| Compound | Symmetry | Theory | Debye sound velocity v$_D$ [km/s] |
|---|---|---|---|
| Cr2TeO6 | P42/mnm | ML-r2SCAN+U | 5.02 |
| tetragonal Ag$_2$Ni$_6$Cu$_8$Sc | I4/mmm, #139 | ML-DFT-r2SCAN | 2.90 |
| triclinic Cu$_2$La$_6$SeS$_3$ | P-1, #2 | ML-r2SCAN+rVV10 | 2.46 |
| orthorhombic MgMo$_3$Sb | Cmcm, #63 | ML-DFT-r2SCAN | 3.31 |
| Y2AgIn3 | Cm | ML-DFT-r2SCAN | 2.50 |
| HoTaO4 | P2/c | ML-DFT-r2SCAN | 3.23 |
| Sc2Pd3RhGe4 | P-4m2 | ML-DFT-r2SCAN | 2.21 |
| rhombohedral Al$_3$Pd$_4$Sc | R-3m, #166 | ML-DFT-r2SCAN | 2.81 |